Estimates, from a fitted model

Columns: ML-estimated band gap E_g [eV]; ML-estimated volume per atom [Å³]; ML-estimated Debye temperature θ_D [kelvin]; ML-estimated highest phonon frequency [cm⁻¹]; ML-estimated thermal conductivity [W/m·K]
P3 Ta1 Zn2: 1.22, 20.0, 305, 420, 7.0
Si0.7Ge0.3Se2O6: 5.36, 13.48, 367, 960, 3.23
Cd2.45Zn0.55P2: 0.81, 22.0, 235, 310, 2.27
CsTi2FeCu2S8: 0.52, 21.0, 272, 430, 1.17
Ca3.4Sr0.6As2O: 1.73, 23.3, 344, 390, 1.78
S10 Sb4: 1.91, 24.7, 207, 430, 1.70
Gd3Ge2P3Se14: 1.91, 25.6, 194, 430, 1.16
Ca3GeTe4: 1.62, 30.8, 228, 190, 1.11
Mg(CrSe2)2: 1.41, 21.6, 266, 310, 3.29
Cd1 O7 P2 Sr1: 5.28, 12.90, 398, 1200, 1.64
S0.92Se0.08: 2.45, 25.7, 181, 500, 1.58
In0.64Ga0.36Sb: 0.30, 32.1, 223, 210, 6.0
As2 Ce1 K3 O8: 3.45, 16.04, 339, 890, 1.87
Cd1 P2 S10 Ti2: 1.70, 22.4, 255, 610, 1.40
Al0.3Ga0.7P: 2.35, 20.3, 457, 430, 29.7
P21/c Ca3Mo0.05W0.95O6: 3.46, 12.87, 473, 830, 2.61
Ag2Cd0.03Be0.97SiS4: 3.51, 19.06, 296, 600, 0.69
Ag2 Al2 S6 Sn1: 2.37, 22.3, 241, 490, 0.72
Cd1 Se3 Zn2: 2.25, 24.4, 234, 220, 3.35
Ba3 Lu1 O6 Rh1: 2.36, 15.81, 327, 580, 1.37
O0.08B0.92N: 5.26, 9.44, 933, 1500, 49.6
K1 La1 S4 Si1: 3.86, 25.5, 241, 540, 1.18
Ba0.06Ca0.94Te: 3.65, 32.7, 239, 190, 3.70
Y2Ga0.2805In0.0495SbSe5: 1.15, 25.0, 229, 250, 0.71